Note: every value here is a machine-learned estimate of the named method's result; none was calculated or measured. Some random noise has been added.

Question: For an interface holding B impurities at 3.5e14 cm⁻² between TiAl(101) and Ta2C(01-12) (anti-CdI2 structure) (remark: not checked against measurements), what is the separation energy per unit area (after relaxation, impurity kept on the side that minimizes the energy) in ML-estimated r2SCAN? Answer: 3.67 J/m².
For a pair of adjacent defects in bulk hexagonal BN comprising an interstitial H atom and substitutional Ti on the B site, we find the ML-estimated HSE06 association energy (energy released on pairing, with all species neutral) to be 2.3 eV.
The defect binding energy (pair and separate parts all uncharged, positive means bound) obtained with ML-estimated HSE06 for a vacancy left by a missing O atom immediately neighbouring the S-on-O substitution in α-Al2O3 is -0.2 eV.
ML-estimated r2SCAN puts the relaxed separation energy per unit area for a film of Pd(111) on WC-ended W2C(110) (ζ-Fe2N structure) with Cl at 5.8 atoms per nm² at the interface (remark: not checked against measurements) at 0.0 J/m2.
Note that the ML-estimated HSE06 defect-defect binding energy for a complex of H at a site normally held by O and Nb at an interstitial site at nearest-neighbour separation in hafnon, HfSiO4 (remark: all defects neutral) is about 2.3 eV.
If you need the binding energy for a substitutional Pd atom directly beside interstitial Cl in C (remark: all defects neutral), ML-estimated HSE06 gives 3.3 eV.
The defect binding energy (pair and separate parts all uncharged, positive means bound) obtained with ML-estimated HSE06 for BN (F-43m) containing the Se_N substitutional defect and interstitial O as nearest neighbours is about 3.3 eV.
Note on a substitutional Sn atom at the plane of contact between amorphous TaYO4 and Si(001) (remark: an idealized interface; a learned potential made the glass): minimum segregation energy (interface minus semiconductor interior, at the most favourable site) with ML-estimated r2SCAN is -0.3 eV.
The interfacial segregation energy for C at an interstitial site placed at the NiP3 (relaxed from COD 1526484)-on-Si(110) interface (remark: an idealized interface), according to ML-estimated r2SCAN, is about -1.5 eV.
When Nb5Si3 on Ge(001) with an extra C atom between lattice sites at the interface (remark: an idealized interface) is treated with ML-estimated r2SCAN, the segregation energy per dopant atom is -3.7 eV.
If you need the relaxed work of separation (impurity left on the energetically preferred surface) for a layer of Au(111) on a substrate of rutile-type RuO2(100) with a sheet density of 1.2e15 B atoms per cm² sandwiched between them (remark: not checked against measurements), ML-estimated r2SCAN gives 0.6 J/m².
The ML-estimated HSE06 value of the pair binding energy for a defect pair in bixbyite In2O3 with a single Mo interstitial next to the Ag_In substitutional defect (remark: all defects neutral) is about 4.0 eV.
As for one Zr atom in an interstitial position where Hf2Ga3 (relaxed from COD 1522706) meets Si(110) (remark: an idealized interface), the segregation energy (best interface site versus semiconductor bulk, negative values favour pile-up) with ML-estimated r2SCAN comes out at about -3.27 eV.
ML-estimated HSE06 puts the defect-pair binding energy (all species neutral, positive for attraction) for an interstitial Ru atom next to Re on the Ge sublattice in SiGe, ordered as zinc blende (the real alloy is random) at about 1.6 eV.
